# Neural-network predictions for possibly hypothetical materials (not calculations)

At the ML-r2SCAN with HSE06 band edges level, an interstitial H atom (Hᵢ) in orthorhombic calcium silicon nitride (at the allowed chemical potentials that minimize its formation energy) (remark: further charges may be stable) shows a defect formation energy at mid-gap of 1.6 eV.
According to ML-r2SCAN+U and HSE06, FeYGe₂O₇ [Pnma] has a static dielectric constant κ of 12.
According to ML-DFT (r2SCAN), ScAs₃O₆ [P2₁3] (temperature: 300) has an isotropic average of the lattice thermal conductivity tensor at 300 K without isotopic disorder (phonon Boltzmann equation, r2SCAN meta-GGA) of 0.9 W m⁻¹ K⁻¹.
According to ML-DFT (r2SCAN), AuCoFe₂Cr₂Zn₂ [F4̄3m] has an ωp of 3.6 eV.
According to ML-r2SCAN+rVV10 with HSE06 band edges, Pm-3m Ti3InN(100) on R-3 ZnPtF6(01-12) (remark: this method failed a lab check) has a barrier height ΦBn of 1.1 eV.
At the ML-DFT (r2SCAN) level, aluminum tetraoxycarbide [Cmc2₁] (evaluated at temperature T = 300 K) shows an isotopically pure lattice thermal conductivity of 47 W m⁻¹ K⁻¹.
According to ML-r2SCAN+rVV10 with HSE06 band edges, interstitial Se in MgBe3TeSe3 [R3] (in the growth that favours it most) (remark: further charges may be stable) has a defect formation energy at mid-gap of 2.7 eV.
At the ML-r2SCAN+rVV10 with HSE06 band edges level, a ZrSiO₄(110)/Cu₂O(110) heterostructure, coincidence cell 2 shows a valence band step from Cu₂O to ZrSiO₄ of -3.9 eV.